1. interface between crystalline W3Zn and amorphous Al2O3: ML-r²SCAN (remark: a learned potential made the glass) unrelaxed work of separation 2.42 J m⁻²
2. interface between RuSi and amorphous HfO2: ML-r²SCAN (remark: a learned potential made the glass) unrelaxed work of separation 1.49 J m⁻²
3. interface between Ti3Sn and amorphous Al2O3: ML-r²SCAN (remark: a learned potential made the glass) unrelaxed work of separation 1.63 J m⁻²
4. interface between Tc and amorphous HfO2: ML-r²SCAN (remark: a learned potential made the glass) unrelaxed work of separation 2.63 J m⁻²
5. interface between Ba3Sr and amorphous HfO2, with 2 O/nm² at the interface: ML-r²SCAN (remark: a learned potential made the glass) unrelaxed work of separation 2.68 J m⁻²
6. interface between largely disordered AlAu and amorphous ZrO2: ML-r²SCAN (remark: a learned potential made the glass) unrelaxed work of separation 2.32 J m⁻²
7. interface between MoSb and amorphous Al2O3: ML-r²SCAN (remark: a learned potential made the glass) unrelaxed work of separation 0.25 J m⁻²
8. interface between crystalline Hf3AlC4 and amorphous Al2O3, with 7 O/nm² at the interface: ML-r²SCAN (remark: a learned potential made the glass) unrelaxed work of separation 1.78 J m⁻²
9. interface between crystalline MoRhC2 and amorphous Al2O3: ML-r²SCAN (remark: a learned potential made the glass) unrelaxed work of separation 1.05 J m⁻²
10. interface between crystalline AgTi and amorphous HfSiO4: ML-r²SCAN (remark: a learned potential made the glass) unrelaxed work of separation 1.89 J m⁻²
11. interface between MoSi and amorphous Al2O3: ML-r²SCAN (remark: a learned potential made the glass) unrelaxed work of separation 1.13 J m⁻²
12. largely disordered Al3Pt on amorphous HfO2: ML-r²SCAN (remark: a learned potential made the glass) unrelaxed work of separation 2.45 J m⁻²
13. interface between Be3Pt and amorphous HfO2, with 2 O/nm² at the interface: ML-r²SCAN (remark: a learned potential made the glass) unrelaxed work of separation 3.86 J m⁻²
14. interface between TcMo and amorphous HfO2: ML-r²SCAN (remark: a learned potential made the glass) unrelaxed work of separation 2.69 J m⁻²
15. crystalline Ru on amorphous HfSiO4 with 7 O/nm² between them: ML-r²SCAN (remark: a learned potential made the glass) unrelaxed work of separation 0.75 J m⁻²
16. interface between Au3Sn and amorphous SiO2: ML-r²SCAN (remark: a learned potential made the glass) unrelaxed work of separation 0.06 J m⁻²
17. interface between crystalline Ti3NbN4 and amorphous SiO2: ML-r²SCAN (remark: a learned potential made the glass) unrelaxed work of separation 0.77 J m⁻²
18. interface between Ti3V and amorphous Al2O3: ML-r²SCAN (remark: a learned potential made the glass) unrelaxed work of separation 4.07 J m⁻²
19. interface between Co3Os and amorphous ZrO2: ML-r²SCAN (remark: a learned potential made the glass) unrelaxed work of separation 2.16 J m⁻²
20. interface between crystalline Mo3Ti and amorphous HfO2, with 7 O/nm² at the interface: ML-r²SCAN (remark: a learned potential made the glass) unrelaxed work of separation 2.94 J m⁻²
21. interface between crystalline Ag3Ta and amorphous HfO2: ML-r²SCAN (remark: a learned potential made the glass) unrelaxed work of separation 1.82 J m⁻²
22. interface between Ti3Ta and amorphous HfSiO4, with 4.5 O/nm² at the interface: ML-r²SCAN (remark: a learned potential made the glass) unrelaxed work of separation 2.36 J m⁻²
23. interface between Ti3Mg and amorphous HfO2: ML-r²SCAN (remark: a learned potential made the glass) unrelaxed work of separation 3.10 J m⁻²
24. TcSi3 on amorphous ZrO2: ML-r²SCAN (remark: a learned potential made the glass) unrelaxed work of separation 1.79 J m⁻²